Estimates from a network trained on simulations for real and hypothetical materials:

Sr₃ZrSe₅ (strontium zirconium selenide) (#215) | ML-r2SCAN+rVV10 | average lattice thermal conductivity κ_L at 300 K without isotope scattering (Boltzmann transport equation, r2SCAN) 0.76 W/m-K
SnN₂Se₂ (#12), absolute temperature 300 K | ML-r2SCAN+rVV10 | κ_L (isotopically pure) 4.9 W/m-K
MgAl2VO6 (P-1), at 300 K | ML-r2SCAN | κ_L (isotopically pure) 14.0 W/m-K
Ca5Bi2O10 (Cc), at 300 K | ML-r2SCAN | κ_L (isotopically pure) 2.34 W/m-K
Sr2Si3O8 (P21/c), at 300 K | ML-r2SCAN | κ_L (isotopically pure) 1.75 W/m-K
SrMnO₂ (strontium manganese oxide) (#29), absolute temperature 300 K | ML-r2SCAN | κ_L (isotopically pure) 2.95 W/m-K
Ag₂AlO₄B (#4), absolute temperature 300 K | ML-r2SCAN | κ_L (isotopically pure) 1.07 W/m-K
Ba6Ra4Sb10Te25 (Pc) | ML-r2SCAN+rVV10 | average lattice thermal conductivity κ_L at 300 K without isotope scattering (Boltzmann transport equation, r2SCAN) 0.38 W/m-K
Ca3HfFe2F17 (P-4m2), at 300 K | ML-r2SCAN+U | κ_L (isotopically pure) 1.26 W/m-K
Eu2H3Br (P-3m1), at 300 K | ML-r2SCAN | κ_L (isotopically pure) 2.63 W/m-K
NaLuBr₄ (sodium lutetium bromide) (#60), absolute temperature 300 K | ML-r2SCAN+rVV10 | κ_L (isotopically pure) 0.60 W/m-K
Al₄SiNi₃Te₈ (#56), absolute temperature 300 K | ML-r2SCAN+rVV10 | κ_L (isotopically pure) 4.6 W/m-K